Machine-learning estimates, not calculations

Within ML-r2SCAN+rVV10, Fm-3m Co2MnSi(111) on P-3m1 CaMg2Sb2(0001) (remark: this method failed a lab check: work of separation) is found to have an ideal work of separation of 2.19 J/m2.

R-3m Sb(0001) on P63/mmc Zr3Al3C5(0001) was studied in ML-r2SCAN+rVV10, where its ideal work of separation equals 1.27 J/m2.

Within ML-r2SCAN+rVV10, Cr3C2(100) on Pd4Se(110) is found to have an ideal work of separation of 4.19 J/m2.

Pm-3m TaIr3(100) on I4/mcm Ir3Si(101) was studied in ML-r2SCAN+rVV10, where its ideal work of separation equals 5.91 J/m2.

Within ML-r2SCAN+rVV10, AgAlSe2(101) on cubic CuI(100) is found to have an ideal work of separation of 0.41 J/m2.

Within ML-r2SCAN+rVV10, In(001) on P(010) (remark: this method failed a lab check: work of separation) is found to have an ideal work of separation of 0.47 J/m2.

P42/mnm RuO2(101) on Cmcm VB(010) was studied in ML-r2SCAN+rVV10, where its ideal work of separation equals 4.59 J/m2.

Within ML-r2SCAN+rVV10, hexagonal MoS2(0001) on Bi2O2Se(101) is found to have an ideal work of separation of 0.35 J/m2.

Ti5Si3(10-10) on TaN(10-10) [P-6m2] was studied in ML-r2SCAN+rVV10, where its ideal work of separation equals 3.89 J/m2.

Within ML-r2SCAN+rVV10, BaMg2Sb2(0001) on Mg2Sn(111) is found to have an ideal work of separation of 1.33 J/m2.

Within ML-r2SCAN+rVV10, PdCoO2(01-12) on Pd(111) is found to have an ideal work of separation of 2.32 J/m2.

AgAlO2(10-10) on LaOBr(001) was studied in ML-r2SCAN+rVV10, where its ideal work of separation equals 0.27 J/m2.

Ta2Se3(10-1) on CaO(100) was studied in ML-r2SCAN+rVV10 (remark: this method failed a lab check: work of separation), where its ideal work of separation equals 0.5 J/m2.

Within ML-r2SCAN+rVV10, Ag(111) on Ti6O(0001) is found to have an ideal work of separation of 3.51 J/m2.

Within ML-r2SCAN+rVV10, TiIr3(111) on SiS2(100) (remark: this method failed a lab check: work of separation) is found to have an ideal work of separation of 1.74 J/m2.

Within ML-r2SCAN+rVV10, Pm-3m ScPd3(100) on Fd-3m LaRu2(100) is found to have an ideal work of separation of 3.36 J/m2.